About these data: all values are estimated by a machine-learned model of the named method and are neither calculated nor measured. Some random noise has been added.

Estimated Eb (neutral defects, positive if bound) for a defect pair of interstitial Cl and the Al vacancy in corundum (Al2O3) (estimated DFT-HSE06): 8.1 eV.
What does estimated DFT-HSE06 give for the pair binding energy (> 0 is attractive) for neutral defects of Al on Ga's site next to Cd on In's site in InGaZnO4 (P2/m, an ordered alloy)? about 0.57 eV.
For one In atom in place of a host Si atom at an interface site in the Zr2Ag/Si(100) stack (remark: an idealized interface), estimated DFT-r2SCAN gives the dopant segregation energy (positive if the dopant prefers the semiconductor interior to every interface site) as -1.5 eV.
The value we adopt for the estimated DFT-r2SCAN interfacial dopant segregation energy of the Al_Si substitutional defect at the boundary between Si(110) and a film of NbH2 (relaxed from COD 9009022) (remark: an idealized interface) is -1.2 eV.
The estimated r²SCAN+rVV10 result for the work of separation of the Pt(001)/HfO2(101) (tetragonal zirconia type) stack with B at 4.5 atoms per nm² between the layers (remark: this method failed a lab check: a work of adhesion's change between two substrates) is about 1.9 J/m².
Method: estimated DFT-HSE06; property: binding energy (positive if they attract) (between neutral defects); structure: the (P_S–Oᵢ) defect complex in 2H-molybdenum disulfide (P6₃/mmc, #194); value: about 1.45 eV.
The predicted complex binding energy (isolated defects minus complex) for neutral defects for a complex of a missing O atom and an interstitial Na atom (v_O–Na_i) in hafnon (hafnium(IV) silicate), using estimated DFT-HSE06, is 1.9 eV.
Estimated complex binding energy (neutral pair from neutral constituents, positive if bound) for interstitial aluminum neighboring interstitial iron in zinc-blende SiGe (F-43m, compositionally ordered alloy) (estimated DFT-HSE06): 1.29 eV.
With exchange and correlation described by estimated DFT-r2SCAN, the segregation energy (final minus initial energy as the dopant leaves the semiconductor interior for the best interface site) for the Mn_i defect at the plane of contact between Ru2Si and SiGe(100) (remark: an idealized interface) is about -2.7 eV.
Question: For an extra Na atom between lattice sites added to a dopant-vacancy complex of composition Bi4V in α-Ge, what is the interstitial detachment energy (cost of moving the added interstitial far from the cluster, all species neutral) in estimated DFT-HSE06? Answer: 0.8 eV.
What does estimated DFT-HSE06 give for the binding energy of the complex for neutral defects (positive if bound) of a Nb interstitial paired with Mg-site Ba in B1 magnesium oxide? 1.7 eV.
For the relaxed adhesion energy (work per area to split the interface, minimized over which surface keeps the impurity) for the Au(111)-on-FeB-structured TiSi(001) interface carrying H at a coverage of 1/4 ML (remark: not checked against measurements), the estimated DFT-r2SCAN value is 1.7 J/m².
If you need the binding energy of the complex (positive if bound) for neutral pair from neutral constituents for a vacancy–Zn defect pair (V_La–Zn_Al) in rhombohedral LAO (No. 167), estimated DFT-HSE06 gives -0.91 eV.
Estimated r²SCAN+rVV10 puts the impurity-modified work of separation for Fe2P-structured Pd2Si(0001) coated with Ir(001), with Cl impurities at 4.6e14 cm⁻² at the boundary (remark: this method has passed no lab check, and failed one on pairs that react) at about 1.26 J/m².
